Ag₂Cr₈Ir₃Pt₁₄Rh₂₁ (Pmc2₁)
functional: ML-r2SCAN
plasma frequency: 3.52 eV

Ca₄In₅Pt₂ (P2/m)
functional: ML-r2SCAN
plasma frequency: 4.57 eV

C₂Ge₃Nb₃TiZr₃ (P3m1)
functional: ML-r2SCAN
plasma frequency: 3.14 eV

Ca₁₀La₃N₇Te₂ (R3m)
functional: ML-r2SCAN+rVV10
plasma frequency: 1.24 eV

CCo₃GeY (P6/mmm)
functional: ML-r2SCAN
plasma frequency: 2.61 eV

GeNi₂Sc₂ (Immm)
functional: ML-r2SCAN
plasma frequency: 3.89 eV

Ga₃PtZr₂ (Imm2)
functional: ML-r2SCAN
plasma frequency: 3.42 eV

BiMoS3 (P1)
functional: ML-r2SCAN+rVV10
plasma frequency: 1.54 eV